crystal & method & remark & density [g/cm³] \\
\hline
amorphous Y83Zr10Cu7 oxide & ML-r2SCAN+rVV10 & a learned potential made the glass & 5.22 \\
a-GeO2-PbO (molar ratio 58:42) & ML-r2SCAN+rVV10 & a learned potential made the glass & 6.09 \\
amorphous La74Ge10B8Si8 oxide & ML-r2SCAN+rVV10 & a learned potential made the glass & 5.73 \\
a-Ta2O5-B2O3-PbO (molar ratio 33.3:33.3:33.3) & ML-r2SCAN+rVV10 & a learned potential made the glass & 6.17 \\